Properties predicted by machine learning for real and hypothetical materials (not simulated directly).

[ML-r²SCAN] Y₂Zn₃AlSn₄ (#115): C13 = 54 GPa
[ML-r²SCAN] BaCaSc₂Ge₄Ru₄ (#123): C13 = 39 GPa
[ML-r²SCAN] Au₂Mn₃Co (#5): C13 = 90 GPa
[ML-r²SCAN] ZrAuAl5 (P4/mmm): C13 = 77 GPa
[ML-r2SCAN+rVV10] Pd₃PtIn₂P₆ (#164): C13 = 74 GPa
[ML-r²SCAN] Ca₂AgAlSe₄ (#10): C13 = 39 GPa
[ML-r²SCAN] CaAu₂Mn₂Ga₂ (#166): C13 = 38 GPa
[ML-r²SCAN] Y10NiMg3 (P63/mmc): C13 = 27 GPa
[ML-r²SCAN] ZnInIrRh₁₀ (#5): C13 = 169 GPa
[ML-r2SCAN+rVV10] AsIrS₃ (#11): C13 = 23 GPa
[ML-r2SCAN+U+rVV10] RbI₂ (#36): C13 = 10 GPa
[ML-r²SCAN] Ba₃Y₃Al₇Zn₃In₃ (#107): C13 = 33 GPa
[ML-r²SCAN] Li3NbO3 (P63/mmc): C13 = 48 GPa
[ML-r²SCAN] Hf₃Au₄In (#123): C13 = 132 GPa
[ML-r²SCAN] Th₄Ni₅Ge₂As₅ (#156): C13 = 86 GPa
[ML-r²SCAN] Ti₃Si₁₀Ni₁₂Ge₅B₃ (#111): C13 = 122 GPa
[ML-r²SCAN] Ca₁₈Sc₃Pd₅Pt₃Rh₃ (#74): C13 = 34 GPa
[ML-r²SCAN] Nb₆NiW (#38): C13 = 148 GPa
[ML-r²SCAN] Y2Si5 (P4/mmm): C13 = 56 GPa
[ML-r²SCAN] Ag2SnGe2O6(OH)2 (P-1): C13 = 50 GPa
[ML-r2SCAN+U] Ba₅Si₈O₂₁ (#9): C13 = 39 GPa
[ML-r²SCAN] Hf₃Zr₆Fe₆NiRh₂ (#71): C13 = 96 GPa
[ML-r²SCAN] TiRu₂GeC (#63): C13 = 177 GPa
[ML-r2SCAN+U] Ba₂MnTe₄O₁₀Cl₂ (#74): C13 = 30 GPa